Estimates, from a fitted model

For each compound: ML-estimated c lattice parameter [ångströms]; ML-estimated polycrystalline Young's modulus [gigapascals]
AgCo0.95Hg0.05O2.058 [P63/mmc]: 17.30, 141
CuTaO2 [R-3m, rhombohedral]: 15.17, 179
Ti31Se20 [I4/mcm]: 10.31, 120
CoGa9Sm2Ge2 [P4/nmm, tetragonal]: 11.14, 105
NNb2Rh [P6_3/mmc, hexagonal]: 10.31, 304
Tb0.6Y0.4CoIn5 [P4/mmm, tetragonal]: 8.94, 100
CeAu3Cu2 [P6/mmm]: 4.814, 95
NiNdAsO [P4/nmm, tetragonal]: 8.34, 110